Estimates for ideal, clean interfaces

compound; functional; remark; result
tetragonal MgF2(100) on trigonal Ho2O2Se(01-11); ML-r²SCAN+rVV10; -; interface separation energy 0.74 J/m²
Ce(111) on top of B-terminated YB2(0001); ML-r²SCAN+rVV10; this method has passed no lab check, and failed one on pairs that react; work of interfacial separation per unit area 5.7 J/m²
B2 TiRe(100) on cubic NiAl(110); ML-r²SCAN+rVV10; -; interface separation energy 4.21 J/m²
monoclinic TaON(100) on rhombohedral IrF3(01-12); ML-r²SCAN+rVV10; -; interface separation energy 2.14 J/m²
CaCu5-type ThIr5(11-21) on tetragonal ZrH2(101); ML-r²SCAN+rVV10; -; interface separation energy 3.52 J/m²
cubic Mo3Ge(110) on tetragonal PtS(101); ML-r²SCAN+rVV10; this method failed a lab check: work of separation; interface separation energy 3.04 J/m²
cubic Mo3Ge(111) on trigonal CaCd2As2(0001); ML-r²SCAN+rVV10; this method failed a lab check: work of separation; interface separation energy 2.11 J/m²
monoclinic TiO(20-1) on fcc Co(111); ML-r²SCAN+rVV10; -; interface separation energy 3.49 J/m²
orthorhombic BaPd(111) on δ-Ni2Si(001); ML-r²SCAN+rVV10; -; interface separation energy 2.31 J/m²
orthorhombic BiTi8O7(010) on bcc Mo(100); ML-r²SCAN+rVV10; -; interface separation energy 3.76 J/m²
hexagonal Pd2Si(10-10) on cubic TmMg(100); ML-r²SCAN+rVV10; -; interface separation energy 3.53 J/m²
R-3m KLaO2(10-14) on R3m KBrO3(11-20); ML-r²SCAN+rVV10; -; interface separation energy 0.58 J/m²